A fitted model's guesses for possibly hypothetical materials.

ML-r2SCAN gives a neutral Th vacancy in ThIr [I-4] (Th-rich) a defect formation energy of 3.76 eV.
ML-r2SCAN+rVV10 gives a neutral Mn vacancy in La2MnZrS6 [P21/c] (Mn-rich) a defect formation energy of 3.10 eV.
ML-r2SCAN gives a neutral Si vacancy in Li2SiTeO6 [R3] (Si-rich) a defect formation energy of 13.86 eV.
ML-r2SCAN gives the neutral V_Y defect in Y2Ir2Ga3 [C2/m] (at the Y-rich extreme) a defect formation energy of 3.47 eV.
ML-r2SCAN predicts that the neutral V_Ag defect in LuAg [Pmma] (at the Ag-rich extreme) has a defect formation energy of 1.45 eV.
ML-r2SCAN gives the neutral V_O defect in Ba6In7O16 [I-43d] (at the O-rich extreme) a defect formation energy of 2.50 eV.
ML-r2SCAN+rVV10 predicts that the neutral V_As defect in Mg3As2 [P-3m1] (at the As-rich extreme) has a defect formation energy of 3.67 eV.
ML-r2SCAN gives a neutral Zr vacancy in PtZrO [F-43m] (Zr-rich) a defect formation energy of 3.45 eV.
ML-r2SCAN gives a neutral N vacancy in BaRe3N6 [P6322] (N-rich) a defect formation energy of 0.70 eV.
ML-r2SCAN gives the neutral V_S defect in Al3RhS6 [R-3] (at the S-rich extreme) a defect formation energy of 2.33 eV.
ML-r2SCAN predicts that the neutral V_In defect in LuIn3O6 [C2/c] (at the In-rich extreme) has a defect formation energy of 8.46 eV.
ML-r2SCAN gives a neutral Si vacancy in Zr3Si9B36C [R3m] (Si-rich) a defect formation energy of 2.86 eV.
ML-r2SCAN gives the neutral V_Hf defect in HfW2S8 [Pmn21] (at the Hf-rich extreme) a defect formation energy of 7.02 eV.
ML-r2SCAN predicts that the neutral V_Sn defect in Al8Sn3N4 [R-3m] (at the Sn-rich extreme) has a defect formation energy of 0.00 eV.
ML-r2SCAN gives the neutral V_N defect in O3SiN [Cmcm] (at the N-rich extreme) a defect formation energy of 2.19 eV.
ML-r2SCAN+U gives the neutral V_P defect in BaCo2(PO4)2 [R-3] (at the P-rich extreme) a defect formation energy of 11.57 eV.
ML-r2SCAN+U gives the neutral V_La defect in La2Mo2O7 [Pnnm] (at the La-rich extreme) a defect formation energy of 7.68 eV.
ML-r2SCAN predicts that the neutral V_Ge defect in Pd5Ge4 [R-3] (at the Ge-rich extreme) has a defect formation energy of 0.82 eV.
ML-r2SCAN gives the neutral V_Se defect in ordered CuTe0.25Se0.75 [P3m1] (at the Se-rich extreme) a defect formation energy of 1.09 eV.
ML-r2SCAN predicts that a neutral O vacancy in Sr14Ca14YAs15O11 [P2221] (O-rich) has a defect formation energy of 6.55 eV.
ML-r2SCAN gives the neutral V_O defect in MnTi3O6 [I41/amd] (at the O-rich extreme) a defect formation energy of 5.71 eV.
ML-r2SCAN+rVV10 gives the neutral V_Ag defect in LiAgTe [P63/mmc] (at the Ag-rich extreme) a defect formation energy of 0.05 eV.
ML-r2SCAN gives a neutral La vacancy in Sc6AsLa5 [C2/m] (La-rich) a defect formation energy of 1.52 eV.
ML-r2SCAN predicts that the neutral V_Er defect in ErCoC2 [Amm2] (at the Er-rich extreme) has a defect formation energy of 5.01 eV.
ML-r2SCAN+rVV10 gives the neutral V_Se defect in Bi3AsSe6 [P21/m] (at the Se-rich extreme) a defect formation energy of 1.05 eV.
ML-r2SCAN gives the neutral V_Rh defect in YRhGa5 [P4/mmm] (at the Rh-rich extreme) a defect formation energy of 2.87 eV.
ML-r2SCAN+U gives a neutral O vacancy in KCeO2 [R-3m] (O-rich) a defect formation energy of 6.99 eV.
ML-r2SCAN predicts that the neutral V_Ti defect in Ti6Al2C [P-3m1] (at the Ti-rich extreme) has a defect formation energy of 2.40 eV.
ML-HSE06+D3 gives the neutral V_Se defect in GaGeSe3 [R-3] (at the Se-rich extreme) a defect formation energy of 1.49 eV.
ML-PBEsol predicts that the neutral V_Ti defect in Ti4SiB7 [P-3m1] (at the Ti-rich extreme) has a defect formation energy of 4.13 eV.
ML-r2SCAN gives a neutral F vacancy in NaMg2F5 [Cmcm] (F-rich) a defect formation energy of 6.78 eV.
ML-r2SCAN+rVV10 predicts that a neutral P vacancy in MgIn2SiP4 [I-42m] (P-rich) has a defect formation energy of 3.18 eV.